Surrogate-model predictions

Formula  Theory  Remark  Work of separation [J/m2]
fluorite CaF2(111) covered by tetragonal La2Pd2O5(100)  ML-r²SCAN+rVV10  -  0.68
Fd-3m SrPd2(100) on Fm-3m Yb(110)  ML-r²SCAN+rVV10  -  2.48
Pm-3m TbZn(111) on Pm-3m YbPd(110)  ML-r²SCAN+rVV10  -  2.17
L21 Co2MnAl(100) covered by tetragonal MoO2(100)  ML-r²SCAN+rVV10  -  2.76
hexagonal Mg(0001) covered by cubic TiC(100)  ML-r²SCAN+rVV10  -  1.74
monoclinic Ni5Ge3(100) covered by cubic PmPo(100)  ML-r²SCAN+rVV10  -  2.18
orthorhombic Pd7Se4(010) covered by cubic DyH2(110)  ML-r²SCAN+rVV10  -  2.66
I-42d ZnSnAs2(100) on C2/m Sb2AsS2(20-1)  ML-r²SCAN+rVV10  -  0.56
orthorhombic InVO4(010) covered by tetragonal Sn(100)  ML-r²SCAN+rVV10  this method failed a lab check: work of separation  0.97
Pm-3m NdHg(110) on P-421c Pd4S(110)  ML-r²SCAN+rVV10  -  3.45
Fm-3m HoS(100) on Fm-3m Mg2Si(111)  ML-r²SCAN+rVV10  this method failed a lab check: work of separation  0.96
pyrite-type PtAs2(100) covered by cubic TiRu(100)  ML-r²SCAN+rVV10  this method failed a lab check: work of separation  3.52
6H SiC(0001)B covered by hexagonal AlN(0001)A  ML-r²SCAN+rVV10  -  7.32
rutile IrO2(100) covered by orthorhombic Mo2C(111)  ML-r²SCAN+rVV10  -  4.2
P63/mmc Er(10-10) on Fd-3m LiGa(100)  ML-r²SCAN+rVV10  -  2.15
Pt(001) on an AlN(11−20) (wurtzite type) substrate  ML-r²SCAN+rVV10  this method failed its lab check  2.77
P21/c MoO2(010) on I-42d CuGaS2(103)  ML-r²SCAN+rVV10  this method failed a lab check: work of separation  0.92
Sn(100) on a Sr-ended SrSnO3(010) (orthorhombic perovskite type) substrate  ML-r²SCAN+rVV10  this method failed a lab check: a work of adhesion's change between two substrates  0.75
orthorhombic Sr2Sn(100) covered by orthorhombic AlGaN2(100) [wurtzite (11-20)]  ML-r²SCAN+rVV10  -  1.25
P63/mmc WS2(0001) on Pmc21 ScAlN2(110) [wurtzite (10-10)]  ML-r²SCAN+rVV10  -  0.58
α-Ga(001) covered by hexagonal MoN(10-11)  ML-r²SCAN+rVV10  -  2.03
CuAu(101) on a Ca-ended CaZrO3(010) (orthorhombic perovskite type) substrate  ML-r²SCAN+rVV10  this method failed a lab check: a work of adhesion's change between two substrates  1.02
monoclinic MnPS3(001) covered by trigonal CaMg2N2(0001)  ML-r²SCAN+rVV10  -  0.6
Pnma SrNbO3(010) on P4/mmm MnPt(001)  ML-r²SCAN+rVV10  -  3.35